Machine-learning estimates, not calculations

ML-estimated hybrid DFT (HSE06) predicts that a Ga substitutional on Si paired with a Sn substitutional on Si in low quartz (SiO₂) (remark: shallow levels aren't counted) has a charge-state transition level (−/0) referenced to the VBM of 1.58 eV.

ML-estimated hybrid DFT (HSE06) predicts that a Li substitutional on Zn paired with a Mn substitutional on Ga in Ga1 In1 O4 Zn1 (P2/m, #10) (an ordered alloy) (remark: shallow levels aren't counted) has a charge-state transition level (−/0) referenced to the VBM of 1.6 eV.

ML-hybrid DFT (HSE06) predicts that a Cd substitutional on Al paired with the Co interstitial in theta-Al₂O₃ (remark: shallow levels aren't counted) has a charge-state transition level (0/+) referenced to the VBM of 3.01 eV.

ML-predicted hybrid DFT (HSE06) gives a C substitutional on O paired with the Cr interstitial in ferroelectric orthorhombic HfO₂ (remark: shallow levels aren't counted) a charge-state transition level (4+/6+) referenced to the VBM of 2.34 eV.

surrogate hybrid DFT (HSE06) gives Si on Al's site next to interstitial Cr in wurtzite AlN (P63mc) (remark: shallow levels aren't counted) a charge-state transition level (−/0) referenced to the VBM of 5.2 eV.

surrogate hybrid DFT (HSE06) gives a Nb substitutional on Si paired with a Re substitutional on Si in β-Si₃N₄ (remark: shallow levels aren't counted) a charge-state transition level (−/0) referenced to the VBM of 3.93 eV.

estimated hybrid DFT (HSE06) gives a Te substitutional on O paired with a missing O atom in cuprite (Cu₂O) (remark: shallow levels aren't counted) a charge-state transition level (+/2+) referenced to the VBM of 0.29 eV.

ML-estimated hybrid DFT (HSE06) gives a substitutional Br atom paired with the H interstitial in cubic diamond (C) (remark: shallow levels aren't counted) a charge-state transition level (0/+) referenced to the VBM of 3.26 eV.

ML-predicted hybrid DFT (HSE06) predicts that Ta on Zr's site next to interstitial Cu in monoclinic ZrO2 (P21/c) (remark: shallow levels aren't counted) has a charge-state transition level (+/2+) referenced to the VBM of 4.26 eV.

estimated hybrid DFT (HSE06) predicts that As on O's site next to S on O's site in beta-Ga2O3 (C2/m) (remark: shallow levels aren't counted) has a charge-state transition level (3+/5+) referenced to the VBM of 1.05 eV.

ML-predicted hybrid DFT (HSE06) predicts that a C substitutional on Ga paired with a Sb substitutional on Ga in hexagonal GaN (remark: shallow levels aren't counted) has a charge-state transition level (2+/3+) referenced to the VBM of 2.2 eV.

ML-estimated hybrid DFT (HSE06) predicts that a K substitutional on B paired with a Si substitutional on B in h-BN (remark: shallow levels aren't counted) has a charge-state transition level (+/3+) referenced to the VBM of 0.05 eV.

ML-estimated hybrid DFT (HSE06) predicts that a Ga substitutional on P paired with a S substitutional on P in zinc-blende InP (remark: shallow levels aren't counted) has a charge-state transition level (+/2+) referenced to the VBM of 0.26 eV.

ML-estimated hybrid DFT (HSE06) gives a Zn substitutional on La paired with the Cu interstitial in A-type La₂O₃ (remark: shallow levels aren't counted) a charge-state transition level (0/+) referenced to the VBM of 2.25 eV.

ML-estimated hybrid DFT (HSE06) gives a Ti substitutional on W paired with the Mn interstitial in 2H-WS₂ (P6₃/mmc, #194) (remark: shallow levels aren't counted) a charge-state transition level (0/+) referenced to the VBM of 0.04 eV.

ML-hybrid DFT (HSE06) predicts that a substitutional O atom paired with the vanadium interstitial in diamond cubic Si (Fd3̄m, #227) (remark: shallow levels aren't counted) has a charge-state transition level (−/0) referenced to the VBM of 1.02 eV.

ML-hybrid DFT (HSE06) predicts that a Ca substitutional on Al paired with the Fe interstitial in zinc-blende AlAs (remark: shallow levels aren't counted) has a charge-state transition level (0/+) referenced to the VBM of 0.5 eV.

surrogate hybrid DFT (HSE06) gives a N substitutional on O paired with the Cl interstitial in cubic Y₂O₃ (remark: shallow levels aren't counted) a charge-state transition level (+/2+) referenced to the VBM of 1.81 eV.

ML-estimated hybrid DFT (HSE06) predicts that Ba on Si's site next to interstitial F in Si2N2O (Cmc21) (remark: shallow levels aren't counted) has a charge-state transition level (3−/2−) referenced to the VBM of 3.6 eV.

estimated hybrid DFT (HSE06) gives interstitial Co next to interstitial H in wurtzite ZnO (P63mc) (remark: shallow levels aren't counted) a charge-state transition level (2+/3+) referenced to the VBM of 0.73 eV.

estimated hybrid DFT (HSE06) predicts that a Ga substitutional on W paired with a Sr substitutional on W in 2H-WSe₂ (P6₃/mmc, #194) (remark: shallow levels aren't counted) has a charge-state transition level (0/+) referenced to the VBM of 0.11 eV.

ML-hybrid DFT (HSE06) gives a Sn substitutional on Ca paired with the Cu interstitial in cubic CaF₂ (remark: shallow levels aren't counted) a charge-state transition level (3−/2−) referenced to the VBM of 8.83 eV.

ML-hybrid DFT (HSE06) gives a substitutional Te atom paired with a substitutional W atom in diamond-cubic Ge (remark: shallow levels aren't counted) a charge-state transition level (0/+) referenced to the VBM of 0.74 eV.

ML-estimated hybrid DFT (HSE06) predicts that an O-on-Hf antisite paired with an O interstitial in Hf1 O4 Zr1 (Pc, #7) (an ordered alloy) (remark: shallow levels aren't counted) has a charge-state transition level (0/+) referenced to the VBM of 1.28 eV.

estimated hybrid DFT (HSE06) gives a Zr substitutional on Hf paired with the N interstitial in hafnon (HfSiO₄) (remark: shallow levels aren't counted) a charge-state transition level (−/0) referenced to the VBM of 3.07 eV.

surrogate hybrid DFT (HSE06) gives an Al substitutional on Sn paired with a Mg substitutional on Sn in alpha-SnO (P4/nmm, #129) (remark: shallow levels aren't counted) a charge-state transition level (−/+) referenced to the VBM of 0.19 eV.

ML-predicted hybrid DFT (HSE06) gives a C substitutional on O paired with an I substitutional on O in B1 MgO (remark: shallow levels aren't counted) a charge-state transition level (0/+) referenced to the VBM of 3.51 eV.

estimated hybrid DFT (HSE06) gives C on As's site next to Li on Ga's site in zinc-blende GaAs (F-43m) (remark: shallow levels aren't counted) a charge-state transition level (2−/−) referenced to the VBM of 0.38 eV.

ML-estimated hybrid DFT (HSE06) predicts that an Ag substitutional on C paired with a C interstitial in 4H-SiC (P6₃mc, #186) (remark: shallow levels aren't counted) has a charge-state transition level (2−/−) referenced to the VBM of 2.84 eV.

estimated hybrid DFT (HSE06) predicts that a N substitutional on O paired with a Sb substitutional on La in rhombohedral LaAlO₃ (remark: shallow levels aren't counted) has a charge-state transition level (3−/−) referenced to the VBM of 4.83 eV.

surrogate hybrid DFT (HSE06) gives a Sc substitutional on Mo paired with a Se substitutional on S in molybdenite (MoS₂) (P6₃/mmc, #194) (remark: shallow levels aren't counted) a charge-state transition level (2−/−) referenced to the VBM of 0.65 eV.

ML-hybrid DFT (HSE06) gives a Ca substitutional on Sn paired with a Re substitutional on Sn in rutile SnO₂ (P4₂/mnm, #136) (remark: shallow levels aren't counted) a charge-state transition level (+/2+) referenced to the VBM of 0.23 eV.